Estimates, from a fitted model

Fd-3m Ti4Gd2O is known to have a room-temperature ML-estimated incompressibility of 113 gigapascals.
The ML-estimated bulk modulus of NaTmTe2 is 28.0 GPa at ambient temperature.
LiYbSn$_{3}$ is characterized by an ML-estimated bulk modulus B of 46.2 gigapascals.
For tantalum silver nitride (Ta2AgN), the room-temperature ML-estimated bulk modulus is 221 gigapascals.
A: Ni$_{3}$Y$_{2}$S$_{2}$ has an ML-estimated incompressibility of 110 GPa.
Inset: RbP5 [Pmc21]; ML-estimated bulk modulus = 9.1 GPa.
Reminder to self: ML-estimated bulk modulus of Ba2Gd2Tm4Se11 = 60 gigapascals.
Reminder to self: ML-estimated bulk modulus of Na$_{6}$Sr$_{2}$Sc$_{2}$PdF$_{18}$ = 52 gigapascals.